Surrogate-model predictions

crystal & space group & case & method & remark & result \\
\hline
diamond cubic Si & Fd-3m & Pd on Si's site next to S on Si's site & estimated HSE06 & shallow levels aren't counted & ε(+1/0) − E_V 0.67 eV \\
wurtzite AlN & - & complex of substitutional Li on the Al sublattice and interstitial Cl & ML-HSE06 & - & binding energy with pair and constituents neutral 4.19 eV \\
hexagonal La2O3 & - & complex of Re on the La site and a vacancy on the La site & estimated HSE06 & - & neutral complex dissociation energy 6.2 eV \\
tetragonal SrTiO3 & I4/mcm & nearest-neighbor pair of N in place of one O atom and an As_Sr substitution & ML-predicted HSE06 & shallow levels aren't counted & transition level above valence band (+4/+3) 1.7 eV \\
θ-Al2O3 & - & As on O's site next to Hf on Al's site & ML-predicted HSE06 & shallow levels aren't counted & +3/+2 thermodynamic level (from VBM) 0.78 eV \\
polar orthorhombic HfO2 & - & interstitial K next to interstitial N & ML-estimated HSE06 & shallow levels aren't counted & (+4/+3) level measured from the valence band maximum 1.1 eV \\
LiTaO3 & - & interstitially diffusing Sn carrying total charge +4, rhombohedral & ML-predicted r2SCAN & - & kinetic barrier to long-range diffusion 3.12 eV \\
alpha-quartz GeO2 & P3121 & Mg_Ge substitution paired with titanium in place of one germanium atom & ML-HSE06 & - & binding energy (positive if they attract) (Mg_Ge(0) + Ti_Ge(0) → Mg_Ge–Ti_Ge(0)) 0.7 eV \\
low quartz (SiO2) & - & extra C atom between lattice sites paired with Se on the O sublattice at nearest-neighbour distance & surrogate HSE06 & shallow levels aren't counted & ε(+1/0) measured down from the conduction band edge 4.44 eV \\
3C-SiC & - & Ge atom occupying a Si site next to substitutional O on the C sublattice & ML-predicted HSE06 & - & reaction energy gain for Ge_Si(0) + O_C(+2) → Ge_Si–O_C(+2) 0.1 eV \\
Hf0.5Zr0.5O2 in hafnia's polar orthorhombic form, with Hf and Zr in alternate (001) planes & - & single Ta atom replacing Zr immediately neighbouring an extra Zr atom between lattice sites & estimated HSE06 & - & pair binding energy (Ta_Zr(+1) + Zr_i(+2) → Ta_Zr–Zr_i(+3)) 0.07 eV \\
zinc-blende BAs & - & one Fe atom in an interstitial position as a nearest neighbour of Si at a site normally held by As & ML-estimated HSE06 & shallow levels aren't counted & +1/0 charge-state transition energy above the VBM 0.67 eV \\